Estimates, from a fitted model

# ML-estimated characteristic Debye temperature [K]; ML-estimated compression modulus [GPa]; ML-estimated atomic volume [Å³]; ML-estimated enthalpy of formation from the elements [eV/atom]; ML-estimated Young's modulus [GPa]
Nd2BaSb2Pt4 = 197, 94, 23.5, -1.04, 90
Nd0.8Ce0.2 = 149, 31.0, 33.9, -0.04, 42
Pr4La = 148, 29.2, 35.0, -0.06, 39
HgSbSe = 140, 28.9, 27.4, -0.18, 35
VGePd2 = 216, 162, 14.39, -0.41, 100
Cu4Sb8.86Sn3.14 = 206, 59, 25.7, -0.05, 61
Nd0.6Y0.4 = 177, 35.7, 33.6, -0.06, 45
CeNi0.95Co0.05Si2 = 401, 117, 17.35, -0.82, 170
ZnBa3P2O9 = 362, 86, 14.31, -3.05, 100
Bi2Hg2O7 = 265, 128, 14.24, -0.75, 120
Ti0.54Ta0.46 = 192, 135, 17.77, -0.01, 80
Ce3Al2Ir3As3Au = 238, 120, 19.71, -1.01, 130
ZnGeSb2 = 259, 57, 28.1, -0.08, 72
CaBaP3 = 305, 47.1, 25.5, -1.06, 69
As14Pd3 = 281, 87, 20.0, -0.17, 110
CrGeSe3 = 233, 41.0, 22.2, -0.54, 54
AlAsS (P4/nmm) = 386, 74, 18.54, -0.81, 110
Mg2.99Y0.01As2 = 326, 52, 23.1, -0.76, 67
ZnPtPr (Pnma) = 199, 95, 20.8, -0.87, 75
TbS2 = 316, 89, 20.1, -1.97, 110
CoMoSb = 330, 157, 16.68, -0.11, 180
Fe0.84La0.16 (P42/mnm) = 317, 95, 15.45, -0.01, 120
Te0.5Se0.5O3 = 365, 41.5, 13.27, -0.82, 90
Li10Ga6Si3 = 423, 45.4, 15.85, -0.29, 80